Q: What does ML-r2SCAN give for NdWCO6 in P21?
A: The Fröhlich coupling constant α for holes is 8.2.

Q: What does ML-r2SCAN give for Y17O21N3 in P1?
A: The Fröhlich coupling constant α for holes is 7.0.

Task: estimate the ML-r2SCAN result for LaY2WN5 in P-1.
Answer: Fröhlich coupling constant α for holes 1.94

Task: estimate the ML-r2SCAN result for K2Ge(IO3)6 in R-3.
Answer: Fröhlich coupling constant α for holes 7.4

Q: What does ML-r²SCAN+rVV10 and r²SCAN give for K2AlNi3Se5 in I41/a?
A: The Fröhlich coupling constant α for holes is 2.47.

Q: What does ML-r2SCAN give for FrRa2TbSi2O8 in P-3m1?
A: The Fröhlich coupling constant α for holes is 8.9.

Task: estimate the ML-r2SCAN result for SrRu2Te5 in P21/c.
Answer: Fröhlich coupling constant α for holes 0.67

Q: What does ML-r²SCAN+rVV10 and r²SCAN give for NdAl3Sn3Sb2S12 in Pc?
A: The Fröhlich coupling constant α for holes is 2.24.

Q: What does ML-r2SCAN give for ordered ZnSn0.5Si0.5P2 in Cc?
A: The Fröhlich coupling constant α for holes is 0.216.

Q: What does ML-r2SCAN give for MgCr2O6 in C2/c?
A: The Fröhlich coupling constant α for holes is 3.5.

Q: What does ML-r²SCAN+rVV10 and r²SCAN give for Na9Nb2AsSe12 in I-43m?
A: The Fröhlich coupling constant α for holes is 3.6.

Q: What does ML-r2SCAN give for MgInON in Pca21?
A: The Fröhlich coupling constant α for holes is 1.81.